Machine-learning estimates, not calculations

At the ML-predicted r2SCAN+rVV10 level, an Ir2P(111)/GaAs(111)A junction (remark: this method failed a lab check: work of separation) shows a work of interfacial separation of 2.34 J m-2.
According to ML-predicted r2SCAN+rVV10, I4/mcm Pt3Ge(101) on R-3 MgPSe3(0001) (remark: this method failed a lab check: work of separation) has a work of interfacial separation of 0.67 J m-2.
At the ML-predicted r2SCAN+rVV10 level, a NbIr3(111)/Ir(111) junction shows a work of interfacial separation of 6.05 J m-2.
According to ML-predicted r2SCAN+rVV10, Pm-3m YAg(110) on I4/mcm Nb5Ge3(110) has a work of interfacial separation of 2.84 J m-2.
According to ML-predicted r2SCAN+rVV10, a β-Co(110)/RbTbSe2(10-14) junction (remark: this method failed a lab check: work of separation) has a work of interfacial separation of 1.24 J m-2.
At the ML-predicted r2SCAN+rVV10 level, a PrMg(100)/PdHg(101) junction shows a work of interfacial separation of 2.39 J m-2.
At the ML-predicted r2SCAN+rVV10 level, a ScPt3(111)/RhTe(10-10) junction shows a work of interfacial separation of 1.95 J m-2.
At the ML-predicted r2SCAN+rVV10 level, an Y2BiO2(001)/Ca2Ta2O7(100) junction (remark: this method failed a lab check: work of separation) shows a work of interfacial separation of 1.81 J m-2.
At the ML-predicted r2SCAN+rVV10 level, Al(111) bonded to Y2Si2O7(110) (thortveitite type) (remark: this method failed a lab check: a work of adhesion's change between two substrates) shows a work of separation (WoS) of 1 J m-2.
At the ML-predicted r2SCAN+rVV10 level, a GaSe(0001) [P6_3/mmc]/MgI2(01-11) junction shows a work of interfacial separation of 0.17 J m-2.
According to ML-predicted r2SCAN+rVV10, Fm-3m Au(110) on P-4m2 Si3Ge(112) [diamond structure (110)] (remark: this method failed a lab check: work of separation) has a work of interfacial separation of 2.36 J m-2.
At the ML-predicted r2SCAN+rVV10 level, Ni(001) bonded to NaTaO3(120) (orthorhombic perovskite type) (remark: this method failed a lab check: a work of adhesion's change between two substrates) shows a work of separation (WoS) of 1.31 J m-2.
According to ML-predicted r2SCAN+rVV10, a Pd2Ge(11-21)/Pt(111) junction has a work of interfacial separation of 3.48 J m-2.
According to ML-predicted r2SCAN+rVV10, a TaB2(0001)/NbGa3(001) junction has a work of interfacial separation of 4.92 J m-2.
At the ML-predicted r2SCAN+rVV10 level, a W5Si3(101)/ZrGe(010) junction shows a work of interfacial separation of 3.28 J m-2.
At the ML-predicted r2SCAN+rVV10 level, a SrCuAs(10-12)/CdSnP2(110) junction shows a work of interfacial separation of 1.31 J m-2.
According to ML-predicted r2SCAN+rVV10, a HfTe3(001)/YGe3(010) junction has a work of interfacial separation of 1.71 J m-2.
According to ML-predicted r2SCAN+rVV10, a FeNi(101)/Na(100) junction has a work of interfacial separation of 1.26 J m-2.
At the ML-predicted r2SCAN+rVV10 level, Ca(111) bonded to LaPO4(010) (monazite type) (remark: this method failed a lab check: a work of adhesion's change between two substrates) shows a work of separation (WoS) of 0.79 J m-2.
At the ML-predicted r2SCAN+rVV10 level, a Bi3Se4(0001)/Mo(110) junction shows a work of interfacial separation of 2.55 J m-2.
At the ML-predicted r2SCAN+rVV10 level, a ZrRh3(111)/rhombohedral InSe(0001) junction (remark: this method failed a lab check: work of separation) shows a work of interfacial separation of 1.32 J m-2.
At the ML-predicted r2SCAN+rVV10 level, a Li2O(111)/cubic HfO2(111) junction shows a work of interfacial separation of 0.45 J m-2.
At the ML-predicted r2SCAN+rVV10 level, a Ta5N6(0001)/VIr3(111) junction shows a work of interfacial separation of 3.33 J m-2.
According to ML-predicted r2SCAN+rVV10, I4/mcm Mo5Si3(100) on I4/mcm V5Si3(100) has a work of interfacial separation of 5.28 J m-2.
According to ML-predicted r2SCAN+rVV10, a HfH2(112)/Ta(100) junction has a work of interfacial separation of 3.73 J m-2.
At the ML-predicted r2SCAN+rVV10 level, an YGa2(10-11)/hexagonal Co(0001) junction shows a work of interfacial separation of 3.15 J m-2.
According to ML-predicted r2SCAN+rVV10, a Co2MnAl(111)/Hf2S(0001) junction has a work of interfacial separation of 4.69 J m-2.
At the ML-predicted r2SCAN+rVV10 level, P6/mmm TaB2(10-12) on P-4m2 InGaSb2(112) [zincblende (110)] (remark: this method failed a lab check: work of separation) shows a work of interfacial separation of 2.11 J m-2.
At the ML-predicted r2SCAN+rVV10 level, a ScNi2(100)/Mo5Si3(100) junction shows a work of interfacial separation of 4.32 J m-2.
At the ML-predicted r2SCAN+rVV10 level, a LaRh2(110)/ZrSe3(001) junction (remark: this method failed a lab check: work of separation) shows a work of interfacial separation of 1.93 J m-2.
At the ML-predicted r2SCAN+rVV10 level, Cu3Au(111) bonded to CaMoO4(001) (scheelite type) (remark: this method failed a lab check: a work of adhesion's change between two substrates) shows a work of separation (WoS) of 0.51 J m-2.
According to ML-predicted r2SCAN+rVV10, a Nb2GaC(0001)/Rh(110) junction has a work of interfacial separation of 6.01 J m-2.